RbBaHgSb in P4/nmm, interstitial Sb
functional: ML-HSE06
remark: further charges may be stable
(0/1−) level relative to the valence band maximum: 0.67 eV

Zr3Ir on H-terminated diamond(110)
functional: ML-r²SCAN
specific interfacial energy: 0.78 J/m^2

amorphous B oxynitride with 42% N
functional: ML-r²SCAN
remark: a learned potential made the glass
DC dielectric constant: 4.41

Ru2Si on β-Ga2O3(100)
functional: ML-r²SCAN with HSE06 band edges
remark: this method failed a lab check
n-type Schottky barrier: 0.42 eV

(001) CaLa<sub>2</sub>Te<sub>4</sub> surface in No. 62
functional: an ML model of the study of adsorption in HSE06 (starting from r²SCAN's structures)
energy of adsorption of H<sub>2</sub>O from the Heyd–Scuseria–Ernzerhof (HSE06) functional: -0.86 eV

Tl(0001) bonded to wurtzite-structured ZnO(10−10)
functional: ML-r²SCAN+rVV10
remark: this method failed a lab check
work of separation: 0.84 J/m^2

K<sub>2</sub>Ag<sub>4</sub>P<sub>9</sub>Br<sub>3</sub> in No. 43
functional: ML-r²SCAN
effective mass of a hole (m*<sub>h</sub>): 1.00 m0

CaHfO3/Ba0.5Ca0.5Sn0.75Ge0.25O3 on NdGaO3(001)
functional: an ML model of a dielectric-dependent hybrid with spin–orbit coupling
remark: this method failed a lab check
band offset CBM(Ba<sub>0.5</sub>Ca<sub>0.5</sub>Sn<sub>0.75</sub>Ge<sub>0.25</sub>O<sub>3</sub>) − CBM(CaHfO<sub>3</sub>): -2.95 eV

SnF<sub>3</sub>(110) [Fm-3m] deposited on Ca<sub>5</sub>P<sub>3</sub>O<sub>12</sub>F(0001) [P6<sub>3</sub>/m]
functional: ML-r²SCAN+rVV10
remark: this method failed a lab check
work of separation: 0.78 J/m^2

amorphous Ta53Nb22Si13Ge12 oxide
functional: ML-r²SCAN+rVV10
remark: a learned potential made the glass
material density: 5.67 g/cm3

LiV<sub>4</sub>O<sub>10</sub> in No. 1
functional: ML-r²SCAN+U and HSE06
optical dielectric constant: 4.61

(51-1) Ag<sub>2</sub>HfTe<sub>3</sub> surface in No. 12, from the bulk band edges
functional: ML-r²SCAN+rVV10
E<sub>vac</sub> − E<sub>VBM</sub>: 5.05 eV